Machine-learning estimates, not calculations

- sapphire (Al₂O₃), Sb substitutional on Al neighboring a Ge substitutional on Al: ML-estimated HSE pairing energy for Ge_Al⁺¹ + Sb_Al⁺² -> (Ge_Al-Sb_Al)⁺³ (positive means attraction) -0.89 eV